Calculated results with some random noise added

Compound & Space group & System & Functional & Remark & Result \\
\hline
baddeleyite-type hafnium oxide & - & Al-Nb pair (Al$_{Hf}$–Nb$_{Hf}$) & approximate DFT-HSE06 & - & binding energy (positive if they attract) (Al_Hf(-1) + Nb_Hf(-1) → Al_Hf–Nb_Hf(-2)) -0.18 eV \\
monoclinic IGZO & P2/m & Mg-O pair (Mg$_{Zn}$–O$_{i}$), long-range-ordered alloy & approximate DFT-HSE06 & - & binding energy (positive if they attract) (Fermi level at mid-gap) 0.08 eV \\
quartz (silica) & P3$_{2}$21 & C-F pair (C$_{O}$–F$_{O}$) & approximate DFT-HSE06 & the host may rearrange around C_O–F_O(+3); C_O–F_O(+3) may not be converged & binding energy (positive if they attract) (C_O(+2) + F_O(+1) → C_O–F_O(+3)) -1.43 eV \\
4H-silicon carbide & - & Ga-Mg pair (Ga$_{Si}$–Mg$_{Si}$) & approximate DFT-HSE06 & - & binding energy (positive if they attract) (between neutral defects) 0.27 eV \\
cubic yttrium oxide & - & F-Hf pair (F$_{O}$–Hf$_{Y}$) & approximate DFT-HSE06 & - & binding energy (positive if they attract) (F_O(-1) + Hf_Y(-1) → F_O–Hf_Y(-2)) 0.37 eV \\
hexagonal lanthanum oxide & - & Si-Sr pair (Si$_{La}$–Sr$_{La}$) & approximate DFT-HSE06 & - & binding energy (positive if they attract) (between neutral defects) 4.05 eV \\
corundum (alumina) & - & C-Cl pair (C$_{O}$–Cl$_{O}$) & approximate DFT-HSE06 & C_O–Cl_O(+7) has rearranged away from the named sites; C_O–Cl_O(+7) may not be converged; the host may rearrange around C_O–Cl_O(+7); C_O(+6) may not be converged & binding energy (positive if they attract) (Fermi level at the valence band's top) -1.96 eV \\
gallium antimonide & - & Te-Te pair (Te$_{Sb}$–Te$_{Sb}$) & approximate DFT-HSE06 & - & binding energy (positive if they attract) (Te_Sb(+1) + Te_Sb(+1) → Te_Sb–Te_Sb(+2)) -0.44 eV \\
cubic calcium fluoride & Fm$\bar{3}$m & calcium–fluorine divacancy (V$_{Ca}$–V$_{F}$) & approximate DFT-HSE06 & - & binding energy (positive if they attract) (v_Ca(-2) + v_F(0) → v_Ca–v_F(-2)) -0.04 eV \\
monoclinic zirconia & P2$_{1}$/c & Sr-Sr pair (Sr$_{Zr}$–Sr$_{Zr}$) & approximate DFT-HSE06 & the host may rearrange around Sr_Zr–Sr_Zr(0); the host may rearrange around Sr_Zr(0) & binding energy (positive if they attract) (Sr_Zr(0) + Sr_Zr(0) → Sr_Zr–Sr_Zr(0)) 0.98 eV \\
beta-gallium oxide & - & Li-vacancy pair (Li$_{Ga}$–V$_{O}$) & approximate DFT-HSE06 & - & binding energy (positive if they attract) (Li_Ga(-1) + v_O(+2) → Li_Ga–v_O(+1)) 1.81 eV \\
monoclinic HZO & Pc & Sc-Ta pair (Sc$_{Hf}$–Ta$_{Hf}$), long-range-ordered alloy & approximate DFT-HSE06 & some electrons of Sc_Hf–Ta_Hf(-5) may be the host's own; some electrons of Ta_Hf(-4) may be the host's own & binding energy (positive if they attract) (Sc_Hf(-1) + Ta_Hf(-4) → Sc_Hf–Ta_Hf(-5)) -0.33 eV \\
germanium & - & Bi-Sn pair (Bi$_{Ge}$–Sn$_{Ge}$) & approximate DFT-HSE06 & - & binding energy (positive if they attract) (between neutral defects) 0.33 eV \\
gallium nitride & - & Ca-Sc pair (Ca$_{Ga}$–Sc$_{Ga}$) & approximate DFT-HSE06 & - & binding energy (positive if they attract) (Fermi level at the valence band's top) -0.08 eV \\
tungstenite (tungsten disulfide) & P6$_{3}$/mmc & Ta-H pair (Ta$_{W}$–H$_{i}$) & approximate DFT-HSE06 & - & binding energy (positive if they attract) (Ta_W(-1) + H_i(+1) → Ta_W–H_i(0)) 0.96 eV \\
2H-tungsten diselenide & - & Nb-vacancy pair (Nb$_{W}$–V$_{Se}$) & approximate DFT-HSE06 & - & binding energy (positive if they attract) (Fermi level at the conduction band's bottom) -0.34 eV \\
diamond cubic Si & Fd-3m & Se on Si's site next to interstitial Cl & approximate DFT-HSE06 & - & binding energy (positive if they attract) (Se_Si(0) + Cl_i(+1) → Se_Si–Cl_i(+1)) 1.69 eV \\
cuprite cuprous oxide & - & Mg-vacancy pair (Mg$_{Cu}$–V$_{Cu}$) & approximate DFT-HSE06 & the host may rearrange around v_Cu(0) & binding energy (positive if they attract) (between neutral defects) 3.25 eV \\
HfSiO4 & I41/amd & N on O's site next to a vacancy of O & approximate DFT-HSE06 & the host may rearrange around N_O–v_O(+7); N_O–v_O(+7) may not be converged; N_O(+5) may not be converged; the host may rearrange around N_O(+5) & binding energy (positive if they attract) (N_O(+5) + v_O(+2) → N_O–v_O(+7)) -2.28 eV \\
rutile GeO2 & P42/mnm & As on Ge's site next to F on O's site & approximate DFT-HSE06 & - & binding energy (positive if they attract) (As_Ge(+1) + F_O(+1) → As_Ge–F_O(+2)) -0.69 eV \\
gallium arsenide & - & O-vacancy pair (O$_{As}$–V$_{As}$) & approximate DFT-HSE06 & O_As–v_As(-2) can rearrange into a lower defect; the host may rearrange around O_As–v_As(-2); O_As–v_As can rearrange into a lower defect; the host may rearrange around O_As(-1); v_As can rearrange into a lower defect & binding energy (positive if they attract) (O_As(-1) + v_As(-1) → O_As–v_As(-2)) 0.71 eV \\
gallium phosphide & - & N-O pair (N$_{P}$–O$_{P}$) & approximate DFT-HSE06 & - & binding energy (positive if they attract) (between neutral defects) 0.12 eV \\
bromellite (beryllium oxide) & - & B-F pair (B$_{Be}$–F$_{O}$) & approximate DFT-HSE06 & B_Be–F_O can rearrange into a lower defect & binding energy (positive if they attract) (B_Be(-1) + F_O(+1) → B_Be–F_O(0)) 1.39 eV \\
rhombohedral lanthanum aluminate & R$\bar{3}$c & Mg-Mg pair (Mg$_{Al}$–Mg$_{Al}$) & approximate DFT-HSE06 & the host may rearrange around Mg_Al–Mg_Al(+1) & binding energy (positive if they attract) (Mg_Al(0) + Mg_Al(+1) → Mg_Al–Mg_Al(+1)) 0.69 eV \\
indium phosphide & - & Be-H pair (Be$_{In}$–H$_{i}$) & approximate DFT-HSE06 & - & binding energy (positive if they attract) (Fermi level at the conduction band's bottom) 0.58 eV \\
cubic indium oxide & - & F-vacancy pair (F$_{O}$–V$_{In}$) & approximate DFT-HSE06 & the host may rearrange around F_O–v_In(+1) & binding energy (positive if they attract) (F_O(+1) + v_In(0) → F_O–v_In(+1)) 0.78 eV \\
ZrSiO4 & I41/amd & La on Zr's site next to a vacancy of O & approximate DFT-HSE06 & - & binding energy (positive if they attract) (La_Zr(0) + v_O(+2) → La_Zr–v_O(+2)) 0.54 eV \\
β-silicon nitride & - & P-Si pair (P$_{Si}$–Si$_{N}$) & approximate DFT-HSE06 & P_Si–Si_N(0) can rearrange into a lower defect; P_Si–Si_N can rearrange into a lower defect & binding energy (positive if they attract) (P_Si(+1) + Si_N(-1) → P_Si–Si_N(0)) 2.97 eV \\